# Learned estimates of DFT results for known or invented materials (not simulated directly)

With ML-r2SCAN+rVV10 with HSE06 band edges, we obtain for the tetragonal Zr5Te4 (100)/cubic CdSe (110) interface (remark: this method failed a lab check) an n-type Schottky barrier of -0.30 eV.

With ML-r2SCAN+rVV10, we obtain for Be (0001) on a Nb2C (01−12) substrate (remark: this method failed a lab check) an interfacial work of separation of 3.36 J/m².